Estimated by a model fitted to DFT

compound & symmetry & case & functional & remark & result \\
\hline
monoclinic HfO2 & - & In_Hf-Fe_i pair & ML-HSE06 & shallow levels aren't counted & (0/-1) level measured from the valence band maximum 3.91 eV \\
germanium & - & Zn on Ge's site next to a vacancy of Ge & ML-predicted HSE06 & shallow levels aren't counted & -1/-2 charge-state transition energy above the VBM 0.29 eV \\
β-Si3N4 & - & Ge_Si-N_Si pair & estimated HSE06 & shallow levels aren't counted & E(-3/-5) − E_VBM 5.24 eV \\
θ-Al2O3 & - & interstitially diffusing As in the +5 charge state & ML-HSE06 & - & migration enthalpy 2.22 eV \\
alpha-quartz SiO2 & P3221 & Cu_Si substitutional defect directly beside a single Hf atom replacing Si & surrogate HSE06 & - & binding energy (Fermi level at the valence band's top) 0.65 eV \\
β-Ga2O3 & - & complex of Ba substituting for Ga and substitutional Ti on the Ga sublattice & ML-HSE06 & shallow levels aren't counted & +2/+1 thermodynamic level (from VBM) 0.63 eV \\
zinc-blende CdTe & - & complex of a Br_Te substitution and a Cl atom at an interstitial site & ML-HSE06 & shallow levels aren't counted & +2/0 thermodynamic level below the CBM 1.28 eV \\
cassiterite (SnO2) & - & Nb on Sn's site next to Sr on Sn's site & ML-estimated HSE06 & - & binding energy for E_F pinned at the valence band's top 0.14 eV \\